Estimates from a network trained on simulations for known or invented materials.

formula & symmetry & system & functional & remark & result \\
\hline
Ni$_{2}$TaZr$_{2}$(211) surface & P4/mbm & - & ML-DFT-PBEsol & - & WF 3.95 eV \\
Fd-3m Ge(100) on I41/a CaWO4(001) & - & - & ML-r²SCAN+rVV10 & this method failed a lab check & work of interfacial separation 0.57 J/m2 \\
Nb$_{3}$Ge$_{5}$As(201) surface & C2 & - & ML-r²SCAN+rVV10 & - & surface energy γ 1.66 J/m2 \\
ordered Al$_{1.5}$Ga$_{0.5}$CoSe$_{3}$O & P$\bar{4}$2c & - & ML-r²SCAN+rVV10 & without LO-TO splitting & maximum zone-center phonon frequency (no LO-TO splitting) 694 cm-1 \\
Sn$_{4}$Ba$_{5}$ & I4/m & - & ML-PBEsol with spin–orbit coupling & - & room-temperature resistivity 184 micro-ohm cm \\
non-crystalline As$_{28}$Sb$_{20}$Se$_{52}$ & - & - & ML-r²SCAN with HSE06's shift & a learned potential made the glass; this method failed a lab check & estimated E$_{Tauc}$ 1.32 eV \\
non-crystalline 25Y$_{2}$O$_{3}$·47.5TiO$_{2}$·27.5GeO$_{2}$ & - & - & ML-DFT-r2SCAN & a learned potential made the glass & formation energy -3.09 eV/atom \\
CuAc$_{2}$O$_{4}$ & I4/mmm & O vacancy diffusion, ion charge: -2, path: the easiest & ML-HSE06 on a learned potential's paths & - & diffusion barrier 0.74 eV \\